All results below come from a machine-learned surrogate that estimates what the named method would give; none is a calculation or measurement. Some random noise has been added.

For the K (110)/LaAlO3 (11-20) interface after the addition of oxygen at 1.67 monolayer coverage (remark: this method failed a lab check: a work of adhesion's change between two substrates), we find the surrogate r2SCAN+rVV10 work of separation (relaxed separated slabs minus the joined interface, per unit area, with the impurity on its preferred side) to be 0.9 J/m^2.
Entry for CuAu (101) on TiSi (210) with 5.5 atoms of chlorine per square nanometre between them (remark: this method has passed no lab check, and failed one on pairs that react): surrogate r2SCAN+rVV10 work of separation after relaxation = 0.61 J/m^2.
In surrogate r2SCAN+rVV10, the work of adhesion (energy per area to part the interface into relaxed surfaces, leaving the impurity where the energy is lower) associated with the Mo (110)/LaScO3 (100) stack with a sheet density of 3.3e14 sulfur atoms per cm² between the layers (remark: this method failed a lab check: a work of adhesion's change between two substrates) is 1.1 J/m^2.
Evaluating the relaxed work of separation (cost per unit area of detaching the film, with the impurity on the more favourable face) for a film of Pt (111) on IrO2 (110) with 0.58 ML of oxygen at the interface (remark: this method has passed no lab check, and failed one on pairs that react) with surrogate r2SCAN+rVV10 gives about 2.0 J/m^2.
Checked the surrogate DFT-r2SCAN interfacial work of separation (both surfaces relaxed, impurity retained by the one that binds it more strongly) for the In (101)/B-terminated TaB2 (0001) stack with chromium impurities at 5.4e14 cm⁻² between the layers (remark: not checked against measurements) and got 1.91 J/m^2.
The separation energy per unit area (after relaxation, impurity kept on the side that minimizes the energy) obtained with surrogate DFT-r2SCAN for a layer of Au (111) on a substrate of TiN (110) with an amount of boron equivalent to 0.15 ML sandwiched between them (remark: not checked against measurements) is about 2.06 J/m^2.
In the surrogate DFT-r2SCAN description of baddeleyite-type ZrO2 (111) covered first with carbon at 0.31 monolayer coverage and then with In (101) (remark: not checked against measurements), the separation energy per unit area (after relaxation, impurity kept on the side that minimizes the energy) is about 0.1 J/m^2.
Based on surrogate DFT-r2SCAN, the impurity-modified work of separation for Li2O (111) covered first with chlorine at a dose of 1.2e15 cm^-2 and then with Sn (100) (remark: not checked against measurements) is estimated at about 0.5 J/m^2.
The surrogate r2SCAN+rVV10 functional places the work of separation (relaxed separated slabs minus the joined interface, per unit area, with the impurity on its preferred side) for W (110) on NaF (001) with a sheet density of 1.1e15 aluminum atoms per cm² trapped beneath the film (remark: this method failed a lab check: a work of adhesion's change between two substrates) at about 0.8 J/m^2.
According to surrogate DFT-r2SCAN, the relaxed work of separation (cost per unit area of detaching the film, with the impurity on the more favourable face) for Ru (0001)/SrO (110) with an amount of silicon equivalent to 0.83 ML between film and substrate (remark: not checked against measurements) equals 1.5 J/m^2.
Estimated interfacial work of separation (both surfaces relaxed, impurity retained by the one that binds it more strongly) for the Ni (111)-on-WO3 (010) interface carrying 0.43 ML of fluorine (remark: not checked against measurements) (surrogate DFT-r2SCAN): 0.7 J/m^2.
The surrogate DFT-r2SCAN work of adhesion (energy per area to part the interface into relaxed surfaces, leaving the impurity where the energy is lower) for Au (001)/NaF (001) with an amount of hydrogen equivalent to 0.85 ML between film and substrate (remark: not checked against measurements) is about 0.1 J/m^2.
With the surrogate r2SCAN+rVV10 functional, the interfacial work of separation for an overlayer of Pt3Sn (111) on O-terminated PdCoO2 (0001) with 0.92 ML of boron at the buried interface (remark: this method has passed no lab check, and failed one on pairs that react) works out to 3.5 J/m^2.
Evaluating the separation energy per unit area (after relaxation, impurity kept on the side that minimizes the energy) for the Ru (0001)/Zr-terminated ZrB2 (0001) interface after the addition of 0.31 ML of boron (remark: not checked against measurements) with surrogate DFT-r2SCAN gives about 5.0 J/m^2.
Within surrogate r2SCAN+rVV10, the relaxed work of separation (cost per unit area of detaching the film, with the impurity on the more favourable face) for an interface holding 13.4 atoms of phosphorus per square nanometre between Ag (001) and corundum-type In2O3 (0001) (remark: this method failed a lab check: a work of adhesion's change between two substrates) comes to 1.1 J/m^2.
Result for Bi (0001)/Mo2C (111) with nitrogen at a coverage of 1 ML between film and substrate (remark: this method has passed no lab check, and failed one on pairs that react), surrogate r2SCAN+rVV10 level, relaxed work of separation (impurity left on the energetically preferred surface): about 0.5 J/m^2.
For a system consisting of Ti-terminated TiB2 (0001) coated with Pd (111), with 3.6 atoms/nm² of oxygen at the boundary (remark: this method has passed no lab check, and failed one on pairs that react), the surrogate r2SCAN+rVV10 relaxed separation energy per unit area is about 3.7 J/m^2.
